# Learned estimates of DFT results for real and hypothetical materials (not calculations)

A dilute Ru solute in Ga [Fd-3m] was studied in ML-r2SCAN, where its heat of solution from its element equals -0.24 eV.
Within ML-HSE06, Na3GaO3 [P31m] is found to have an estimated band gap of 3.80 eV.
Rh/GaAs on Al0.4375Ga0.5625P(001) was studied in ML-HSE06 with spin–orbit coupling (remark: this method failed a lab check), where its electron barrier from the first layer into the second equals 0.21 eV.
Within ML-r2SCAN, the (31-1) surface of Au3Sn2Sb [C2/c] is found to have an adsorption energy of S by r2SCAN of -0.35 eV.
Cr$_{2}$VSe$_{4}$ [C2/m] was studied in ML-HSE06, where its electronic permittivity equals 10.1.
Hf$_{3}$Zr$_{2}$Ni$_{2}$ [C2/m] was studied in ML-r2SCAN, where its bulk modulus equals 121 GPa.
Within ML-r2SCAN, a (100)-oriented MgLuAl$_{3}$O$_{7}$ surface [P2$_{1}$] (from the bulk band edges) is found to have an ionization potential of 6.95 eV.
Ca$_{2}$Pt$_{3}$O$_{8}$ [C2/m] was studied in ML-r2SCAN, where its electronic permittivity equals 5.39.
Within ML-r2SCAN+rVV10, a neutral Hg vacancy defect in Mg$_{4}$Hg$_{4}$SeS$_{7}$ [Pca2$_{1}$] (Hg-rich chemical potentials) is found to have a formation energy of 2.65 eV.
Rb$_{2}$BeCl$_{4}$ [P2$_{1}$/m] was studied in ML-HSE06, where its estimated band gap equals 6.91 eV.
Within ML-r2SCAN+rVV10 with HSE06 band edges, a rhombohedral Bi$_{4}$Te$_{3}$ (10$\bar{1}$1)/tetragonal Cu$_{2}$CdSiTe$_{4}$ (001) stack is found to have a valence offset (film less substrate) of 0.12 eV.
A Se antisite on the Sb site in Sb$_{2}$SeS$_{2}$ [P2$_{1}$/c] was studied in ML-r2SCAN+rVV10 with HSE06 band edges (remark: further charges may be stable), where its transition level above valence band (+1/0) equals 0.85 eV.